{"formula": "Al₅Zn₆In₃Cu₂Au₉", "sg": "P2₁/m", "xc": "ML-DFT (r2SCAN)", "remark": "without LO-TO splitting", "ω_max(Γ) [cm⁻¹]": 275}
{"formula": "MnCrCo₃Te₂Se₆", "sg": "R3̄m", "xc": "ML-DFT (r2SCAN)", "remark": "without LO-TO splitting", "ω_max(Γ) [cm⁻¹]": 265}